# Learned estimates of DFT results for possibly hypothetical materials

Crystal  Symmetry  Theory  Result
Zn2WO4  P4122  ML-HSE06  electronic permittivity 5.20
NaTi2AgP2O10  P2  ML-r²SCAN  electronic permittivity 3.81
monoclinic Ti₃GeO₈  P2/m, monoclinic  ML-r2SCANh  electronic permittivity 5.69
monoclinic NiIn₁₀S₁₀  C2/c, monoclinic  ML-r²SCAN  electronic permittivity 11.0
YNiO(PO4)  P21/c  ML-r2SCAN+U+rVV10 and HSE06  electronic permittivity 3.27
BaCa2O3  Immm  ML-HSE06  electronic permittivity 3.51
Ca3CoFeO6  C2/c  ML-HSE06  electronic permittivity 4.28
YScSiO5  C2/c  ML-HSE06  electronic permittivity 3.35
orthorhombic MgTi₂O₅  Cmcm, orthorhombic  ML-r²SCAN  electronic permittivity 4.57
Cs2Ni2W3O12  P213  ML-HSE06  electronic permittivity 3.11
NaAlP2S6  P-31c  ML-HSE06  electronic permittivity 4.66
trigonal Li₆TeS₂  P31m, trigonal  ML-r²SCAN  electronic permittivity by r2SCAN 4.20